Formula, Symmetry, Method, Result
C12H8F3N3O, P-1, ML-r2SCAN+rVV10, hole mass 8 m_e
CuScW2O8, P2/c, ML-r²SCAN, hole mass 4 m_e
NiZnF4, C2/c, ML-r2SCAN+U, hole mass 8 m_e
BiTeSbO6, C2, "ML-r2SCAN+rVV10, without spin-orbit coupling, averaged at 300 K, over all directions", mean hole mass 1.5 mₑ
CrLiSiO4, R3, ML-r²SCAN, hole mass 9 m_e
K3InSe3, P21/c, ML-r2SCAN+rVV10, hole mass 5 m_e
Li4Si10H21O22F15, P4_2mc, ML-r2SCAN+rVV10, hole mass 7 m_e
Zn2BaF6, C2/m, ML-r²SCAN, hole mass 5 m_e
BaGa2SiN4, I-42m, ML-r²SCAN, hole mass 1.2 m_e
LuHo2Na2Rb5F16, Fm-3m, ML-r²SCAN, hole mass 14 m_e
LiCsS, P4/nmm, ML-r2SCAN+rVV10, hole mass 1.5 m_e
Pu2CdCoO8, Cmmm, ML-r²SCAN, hole mass 3 m_e